Si₀.₉₆₈₇₅Sn₀.₀₃₁₂₅/GaP₀.₅₆₂₅Sb₀.₄₃₇₅ interface, strained to Ge (001) | ML-HSE06+SOC (remark: this method failed a lab check) | electron barrier from the first layer into the second: 0.89 eV
Mo₃Be on a-HfO₂, with 7 O/nm² at the interface | ML-r2SCAN meta-GGA (remark: a learned potential made the glass) | unrelaxed work of separation: 2.85 J/m²
ScIn₃ on top of InAs(100) | ML-r2SCAN meta-GGA | interface energy: 0.23 J/m²
In3AlP4 [P-43m] | ML-r²SCAN+rVV10 | bulk modulus: 75 GPa
HfVN₂ [P4/mmm], neutral vanadium vacancy, μ_V at the V-rich limit | ML-r2SCAN meta-GGA | defect formation energy: 1.38 eV
C5H4IrNO3P [P21/c] | ML-r²SCAN+rVV10 (remark: without LO-TO splitting) | top optical phonon: 3342 cm⁻¹
film of Mo(110) on NaTaO₃(001) (orthorhombic perovskite type) | ML-r²SCAN+rVV10 with HSE06 band edges | electron barrier: 0.14 eV
Gd3BiO7 [Cmcm], (110) surface, from the bulk band edges | ML-r2SCAN meta-GGA | ionization potential: 5.90 eV
Be₇NbV₉GaO₂₁ [P1̄] | ML-r2SCAN meta-GGA | bulk modulus: 194 GPa
β-Ga₂O₃/β-In₀.₅Ga₁.₅O₃ interface, strained to β-Al₀.₅Ga₁.₅O₃ (2̄01) | an ML model of a dielectric-dependent hybrid+SOC (remark: this method failed a lab check) | electron barrier from the first layer into the second: -0.23 eV
strontium monoselenide [Fm3̄m], Seᵢ diffusion, path: the easiest | ML-HSE06 on a learned potential's paths | migration barrier: 0.21 eV
Pt₉Ag₃B₅ [P6̄2m] | ML-r2SCAN meta-GGA | plasma frequency: 4.00 eV
RbLiF2 [C2/c] | ML-r2SCAN meta-GGA | electronic permittivity: 1.99
BaBi₂O(GaO₃)₂ [P6₃/m] | ML-HSE06 hybrid DFT | estimated band gap: 4.17 eV
RhTe₂/1L PbI₂ junction | ML-r²SCAN+rVV10 | unrelaxed work of separation: 0.21 J/m²
Fe₂Nb [I4/mmm], (213) facet | ML-r2SCAN meta-GGA | surface energy: 2.62 J/m²
Zr₃RhPt₂Zn₃ [P6̄2m] | ML-r2SCAN meta-GGA | plasma frequency: 3.51 eV
YAl₀.₅Sc₀.₅O₃/LaAl₀.₂₅Sc₀.₇₅O₃ interface, strained to BaSnO₃ (001) | an ML model of a dielectric-dependent hybrid+SOC (remark: this method failed a lab check) | electron barrier from the first layer into the second: -0.04 eV
Sc2PdZn3 [Fmmm] | ML-r2SCAN meta-GGA | estimated band gap: 0.00 eV
C₁₆H₁₂N₃O₄Re [P1̄] | ML-r²SCAN+rVV10 | mean electron mass: 8.3 electron masses
glassy 23.5Y₂O₃–33.3CaO–22.2GeO₂–21SiO₂ (mol%) | ML-r²SCAN+rVV10 (remark: a learned potential made the glass) | Young's modulus: 88 GPa
film of P3̄m1 HfS₂(0001) on Pnma SrH₂(001) | ML-r²SCAN+rVV10 with HSE06 band edges | valence offset (film less substrate): -0.96 eV
LaAu₂In₂ [I4/mmm] | ML-r2SCAN meta-GGA | shear modulus: 22.8 GPa
MgCaP₂O₇ [P2₁/c] | ML-r²SCAN+U (remark: without LO-TO splitting) | top optical phonon: 1221 cm⁻¹
film of Ag(111) on MgWO₄(010) (wolframite type) | ML-r²SCAN+rVV10 (remark: this method failed a lab check) | work of separation: 0.54 J/m²
Zr₂Fe₆Ge₃S₂O₁₇ [Cmcm] | ML-GW (G₀W₀@r²SCAN) | estimated band gap: 1.94 eV
MgAl₃In₃Au₂F₂₆ [P4/mcc] | ML-r2SCAN meta-GGA (remark: without LO-TO splitting) | top optical phonon: 738 cm⁻¹
Cd4Te3Se [P-43m], Mn on Cd's site, in the growth that favours it most | ML-r²SCAN+rVV10 with HSE06 band edges (remark: further charges may be stable) | formation energy with Fermi level in mid gap: 0.06 eV
ordered In₀.₇₅Ga₀.₂₅P [I4̄2m], (103) facet | ML-r2SCAN meta-GGA | ionization potential: 5.40 eV
ordered Ba₀.₅Sr₀.₅MnO₂ [C2] | ML-r2SCAN meta-GGA | mean electron mass: 0.54 electron masses
BeIn2S4 [I-4], (102) surface | an ML model of the study of adsorption in HSE06 (starting from r²SCAN+rVV10's structures) | adsorption energy of H by HSE06: 0.28 eV
P4/nmm BiOI(001) on F-43m BP(111)A, fit 2 | ML-r²SCAN+rVV10 with HSE06 band edges | valence offset (film less substrate): -1.66 eV